Surrogate-model predictions

formula & space group & case & theory & result \\
\hline
N$_{2}$OSi$_{2}$ & No. 36 & fluorine-tantalum pair (FO–TaSi) & ML-HSE06 & binding energy of the complex (isolated defects minus complex) for neutral defects 3.35 eV \\
HfO$_{4}$Zr & No. 7 & boron-hafnium pair ($\mathrm{B_{Zr}}$–$\mathrm{Hf_{i}}$), modeled as an ordered alloy & ML-HSE06 & binding energy of the complex (isolated defects minus complex) for neutral defects 5.74 eV \\
2H-MoS$_{2}$ & No. 194 & arsenic-tellurium pair (AsMo–TeS) & ML-HSE06 & binding energy of the complex (isolated defects minus complex) for $\mathrm{As_{Mo}}$′ + $\mathrm{Te_{S}}^{×}$ -> ($\mathrm{As_{Mo}}$–$\mathrm{Te_{S}}$)′ 0.26 eV \\
wurtzite GaN & P63mc & C on N's site next to interstitial Cl & ML-HSE06 & binding energy of the complex (isolated defects minus complex) for neutral defects 3 eV \\
m-HfO$_{2}$ & - & potassium-silicon pair (KHf–SiHf) & ML-predicted HSE06 & binding energy of the complex (isolated defects minus complex) for Fermi level at the host's own trapped hole's level 1.39 eV \\
InGaZnO4 & P2/m & Al on Zn's site next to B on Zn's site, an ordered alloy & ML-estimated HSE06 & binding energy of the complex (isolated defects minus complex) for neutral defects -0.21 eV \\
2H-AlN & - & manganese-oxygen pair (MnAl–ON) & estimated HSE06 & binding energy of the complex (isolated defects minus complex) for $\mathrm{Mn_{Al}}$′ + $\mathrm{O_{N}}$′ -> ($\mathrm{Mn_{Al}}$–$\mathrm{O_{N}}$)′′ 0.43 eV \\
zinc-blende GaAs & F-43m & Mn on Ga's site next to Te on As's site & ML-estimated HSE06 & binding energy of the complex (isolated defects minus complex) for E$_{F}$ = E$_{v}$ + E$_{g}$/2 0.59 eV \\